# Predictions of a model fitted to DFT for known or invented materials (not simulated directly)

ML-RPBE run on La3Cu4Pt4 [Immm, No. 71], (107) surface plane finished: DFT-RPBE adsorption energy E_ads of C = 2.99 eV
ML-RPBE run on Ag4Au3Zn [Amm2], (001) surface finished: energy of adsorption of OH (GGA-RPBE) = 0.57 eV
an ML model of the study of adsorption in HSE06 (starting from r2SCAN's structures) run on Mg9GaSn2 [P4/mmm, No. 123], (001) surface plane finished: adsorption energy E_ads of OH calculated with the HSE06 hybrid functional = -1.50 eV
ML-r2SCAN meta-GGA run on FeNi5 [C2/m, No. 12], (10-1) surface plane finished: H2O adsorption energy (r2SCAN) = -0.57 eV